| Compound | Symmetry | System | Functional | Remark | (0/1−) CTL above the VBM [eV] |
|---|---|---|---|---|---|
| CsSnIBr2 | P4/mmm | interstitial Sn | ML-DFT-HSE06 | further charges may be stable | 0.67 |
| BeAs2 | C2/c, no. 15 | Ba_As | ML-r²SCAN with HSE06 band edges | further charges may be stable | 0.36 |
| Bi6WO12 | R-3, no. 148 | H_i | ML-DD-RSH-CAM | further charges may be stable | 3.56 |
| B3AlO6 | P-1 | Be on B's site | ML-DFT-HSE06 | further charges may be stable | 1.19 |
| Y2SiO5 | C2/c | Al on Si's site | ML-r²SCAN with HSE06 band edges | further charges may be stable | 1.34 |
| K3VO3S | P21/m, no. 11 | Mg_V | ML-DFT-HSE06 | further charges may be stable | 2.28 |
| titania (TiO2) | P21/c, no. 14 | V_O | ML-DFT-HSE06 | further charges may be stable | 3.53 |
| ordered AuGa0.5Al0.5SeS | C2, no. 5 | V_Se | ML-r²SCAN with HSE06 band edges | further charges may be stable | 1.47 |
| SrSi7P10 | P1, no. 1 | Ni_Sr | ML-r²SCAN with HSE06 band edges | further charges may be stable | 0.81 |
| aluminum arsenide (AlAs) | F-43m, no. 216 | Mg_Al | ML-DFT-HSE06 | further charges may be stable | 0.12 |
| SbPo | R3m | Po vacancy | ML-DFT-HSE06 | further charges may be stable | 0.07 |
| Cu2ZnGeTe3S | Cm, no. 8 | Cl_S | ML-r²SCAN+rVV10 with HSE06 band edges | further charges may be stable | 0.39 |
| ordered Hg0.5Cd0.5O | R-3m, no. 166 | C_O | ML-DFT-HSE06 | further charges may be stable | 2.00 |
| magnesium orthosilicate (Mg2SiO4) | Pnma, no. 62 | Li_Mg | ML-r²SCAN with HSE06 band edges | further charges may be stable | 1.85 |
| Ca2ZnO3 | Cmc21, no. 36 | N_O | ML-DFT-HSE06 | further charges may be stable | 2.15 |
| BiGa2S4 | P4/nnc, no. 126 | O_S | ML-r²SCAN with HSE06 band edges | further charges may be stable | 2.78 |
| CaGe2O5 | P-1 | Li on Ca's site | ML-DFT-HSE06 | further charges may be stable | 0.96 |
| PbTcO4Cl | Pmn21, no. 31 | S_Cl | ML-DFT-HSE06 | further charges may be stable | 2.19 |
| Sc2TeSe2 | Immm, orthorhombic | Eu-on-Sc substitution | ML-DFT-HSE06 | further charges may be stable | 0.55 |
| BaHf2O6 | P-31m | Mo on Hf's site | ML-r²SCAN with HSE06 band edges | further charges may be stable | 3.51 |
| Zr6Ti2Se4S3O9 | Pm, no. 6 | Se_Ti | ML-DD-RSH-CAM | further charges may be stable | 1.22 |
| InGaS2 | C2/c | Ga on S's site | ML-DFT-HSE06 | further charges may be stable | 0.85 |
| GaIn2As3 | Cc, no. 9 | Zn_Ga | ML-DD-RSH-CAM | further charges may be stable | 0.00 |
| Cu2Zn2O3 | Cmc21, no. 36 | Ni_Cu | ML-DFT-HSE06 | further charges may be stable | 1.87 |
| indium(III) antimonide (InSb) | F-43m, no. 216 | In_Sb | ML-DFT-HSE06 | further charges may be stable | 0.21 |
| K2AgNbS4 | Fddd | Li on Ag's site | ML-DD-RSH-CAM | further charges may be stable | 3.28 |
| CdSnSbP | Cc, no. 9 | Ni_Sn | ML-DFT-HSE06 | further charges may be stable | 0.09 |
| Zn3CaSe4 | I-42m, no. 121 | O_Se | ML-r²SCAN+rVV10 with HSE06 band edges | further charges may be stable | 2.74 |
| YCuTe2 | P3m1, no. 156 | N_Te | ML-r²SCAN+rVV10 with HSE06 band edges | further charges may be stable | 0.03 |
| RbNaSb2P4S12 | P21/m | Si on P's site | ML-DFT-HSE06 | further charges may be stable | 0.71 |
| double perovskite Ca2ScSbO6 | - | Li_Ca | ML-DD-RSH-CAM | further charges may be stable | 1.98 |
| Ca2PdO4 | Pbam, no. 55 | In_Ca | ML-DFT-HSE06 | further charges may be stable | 2.15 |